ML-r²SCAN+rVV10 with HSE06 band edges gives a film of tetragonal TiSb$_{2}$ (110) on half-Heusler NbFeSb (110) (remark: this method failed a lab check) a Schottky barrier Φ$_{n}$ of 0.49 eV.
ML-HSE06 gives rhombohedral AlNiLiCl$_{6}$ (space group #146) an estimated electronic band gap of 4.45 eV.
ML-r2SCAN predicts that tetragonal Ga$_{3}$Sr$_{2}$Si$_{4}$ (space group #139) has an estimated electronic band gap of 0.00 eV.
ML-r2SCAN gives O in Co at 750 K a GB segregation free energy of -1.01 eV.
ML-r²SCAN+rVV10 predicts that rhombohedral W$_{7}$SnSe$_{15}$S (space group #160) has an E$_{form}$ of -0.59 eV per atom.
ML-r²SCAN+U predicts that cubic Cu$_{3}$Lu$_{5}$O$_{12}$ (space group #199) has a shear modulus of 62 GPa.
ML-r2SCAN predicts that the (011) orthorhombic Ni$_{2}$LaB$_{2}$ surface (space group #70) has a WF of 2.54 eV.
ML-r2SCAN gives L21 VFe$_{2}$Si a bulk resistivity at room temperature of 21.8 μΩ·cm.
ML-r2SCAN predicts that tetragonal RuSc$_{2}$SrSb (space group #129) has a plasma frequency of 2.60 eV.
ML-HSE06 predicts that orthorhombic VSrRbF$_{6}$ (space group #74) has an estimated electronic band gap of 3.71 eV.
ML-r²SCAN+rVV10 predicts that Td-WTe$_{2}$/ZrSe$_{2}$ monolayer has a W$_{ad}$ (unrelaxed) of 0.27 J/m2.
ML-r2SCAN predicts that monoclinic Al$_{3}$MnGe (space group #4) has an E$_{form}$ of -0.07 eV per atom.
ML-HSE06 with spin–orbit coupling predicts that the In$_{0.5}$Al$_{0.5}$As$_{0.625}$P$_{0.375}$–AlAs heterointerface grown on GaSb(001) (remark: this method failed a lab check) has a valence band discontinuity ΔE$_{v}$ (positive if higher in In$_{0.5}$Al$_{0.5}$As$_{0.625}$P$_{0.375}$) of 0.01 eV.
ML-r²SCAN+U+rVV10 gives BiTeCl7 (space group P21/c) an estimated electronic band gap of 3.07 eV.
ML-HSE06 gives rhombohedral NiCo$_{8}$Hf$_{3}$ (space group #160) an estimated electronic band gap of 0.00 eV.
ML-DD-RSH-CAM with spin-orbit coupling predicts that tetragonal HgNa$_{2}$OTe$_{4}$ (space group #121) has an estimated electronic band gap of 0.77 eV.
ML-r2SCAN predicts that monoclinic AlNdBa$_{3}$SiO$_{8}$ (space group #7) (temperature: 300) has a directionally averaged lattice thermal conductivity κ$_{l}$ at 300 K for a monoisotopic composition (Peierls–Boltzmann equation, r2SCAN) of 1.11 W/m·K.
ML-r²SCAN with HSE06's shift predicts that melt-quenched amorphous Si$_{22.6}$La$_{16.3}$O$_{44}$N$_{17.1}$ (remark: a learned potential made the glass; this method failed a lab check) has an estimated optical band gap E$_{g}$ from the Tauc plot of 4.58 eV.
ML-r2SCAN predicts that tetragonal Sn$_{4}$GaPt$_{3}$La$_{2}$ (space group #115) has an estimated electronic band gap of 0.00 eV.
ML-r²SCAN with HSE06 band edges predicts that VNi2 on Ga2AsP(001) (remark: this method failed a lab check) has a Schottky barrier Φ$_{n}$ of 1.07 eV.
ML-r²SCAN+rVV10 predicts that rock-salt LiF (100) covered by rhombohedral MoS$_{2}$ (0001) (remark: this method failed a lab check) has a work per unit area to separate the interface into two free surfaces of 0.26 J/m2.
ML-r²SCAN+rVV10 gives orthorhombic IrMg$_{2}$Gd (space group #63) a plasma frequency of 3.41 eV.
ML-r2SCAN gives the neutral O vacancy in triclinic GaLiTeO$_{5}$ (space group #2) (μ_O at the O-rich limit) a formation energy E$_{f}$ of 2.15 eV.
ML-r2SCAN predicts that the (021) surface of Ta3GeC (space group Cmcm) has a WF of 3.99 eV.
ML-HSE06 predicts that trigonal Ga$_{3}$Cu$_{2}$AgO$_{6}$ (space group #164) has an estimated electronic band gap of 1.97 eV.
ML-HSE06 predicts that MnCuZnGeSe4 (space group P3m1) has an estimated electronic band gap of 1.20 eV.
ML-r2SCAN gives the (101) tetragonal Re$_{3}$Cu$_{3}$Ga$_{4}$ZnV$_{18}$ surface (space group #139) a WF of 4.15 eV.
ML-RPBE predicts that the (100) surface of PdSn (space group Pnma) has an adsorption energy of CO calculated with the RPBE functional of -0.40 eV.
ML-r2SCAN predicts that the neutral Co vacancy in rhombohedral Ti$_{7}$Co$_{20}$ (space group #148) (μ_Co at the Co-rich limit) has a formation energy E$_{f}$ of 1.34 eV.
ML-r²SCAN+rVV10 gives TiO$_{2}$ (110) [P4$_{2}$/mnm] covered by trigonal AgScSe$_{2}$ (10$\bar{1}$0) (remark: this method failed a lab check) a work per unit area to separate the interface into two free surfaces of 0.73 J/m2.
ML-r²SCAN, without spin-orbit coupling, averaged at 300 K, over all directions gives monoclinic TiGaZnN$_{3}$ (space group #4) a direction-averaged hole mass of 1.74 m₀.
ML-r2SCAN predicts that rhombohedral PtPd$_{3}$Mg$_{4}$ (space group #166) has a shear modulus of 38.0 GPa.